Machine-learning estimates, not calculations

## hexagonal MnSb(10-10) grown on orthorhombic Ru5Si3(110)
ML-estimated r²SCAN+rVV10 results
interfacial work of separation: 2.94 J m⁻²

## cubic TiN(100) grown on hexagonal BaAg5(10-10)
ML-estimated r²SCAN+rVV10 results
interfacial work of separation: 1.15 J m⁻²

## triclinic HfZrO4(001) [baddeleyite (001)] grown on orthorhombic InBr(010)
ML-estimated r²SCAN+rVV10 results
interfacial work of separation: 0.4 J m⁻²

## P-6m2 NbN(10-11) on P6/mmm YSi2(11-20)
ML-estimated r²SCAN+rVV10 results
interfacial work of separation: 2.82 J m⁻²